Neural-network predictions (not simulated directly).

We ran ML-r²SCAN+rVV10 with HSE06 band edges on Sn(100) on GeO2(0001) (quartz structure) and found that its Schottky barrier to the conduction band is 0.28 eV. When magnesium oxide (001) with an osmium (0001) overlayer is calculated with ML-r²SCAN+rVV10 with HSE06 band edges, the Schottky barrier to the conduction band is 4.27 eV. When rutile-type germanium dioxide (101) with a vanadium (110) overlayer is calculated with ML-r²SCAN+rVV10 with HSE06 band edges, the Schottky barrier to the conduction band is 0.37 eV. We ran ML-r²SCAN+rVV10 with HSE06 band edges on Sn(100) on BaSO4(001) (baryte structure) and found that its Schottky barrier to the conduction band is 4.18 eV.